Formula; Space group; Theory; Energetic preference for ferromagnetism over the lowest-lying alternative ordering [meV per magnetic atom]
rhombohedral B3Cu2Sb3O14; R-3m, rhombohedral; ML-r2SCAN meta-GGA; -4
trigonal CrPdSe3; P-3, trigonal; ML-r²SCAN+rVV10; -11
cubic Cu2Rh; Fd-3m, cubic; ML-r2SCAN meta-GGA; 3
hexagonal RuMgB; P6_222, hexagonal; ML-r²SCAN+rVV10; 2
CuCa3O4; Pm; ML-r²SCAN+U; -46
cubic RuNi24Si7; Pm-3m, cubic; ML-DFT (PBEsol); 1
orthorhombic GaMn4As; Amm2, orthorhombic; ML-r2SCAN meta-GGA; -104
BaCr2GaO7; P-3; ML-r²SCAN+U; 2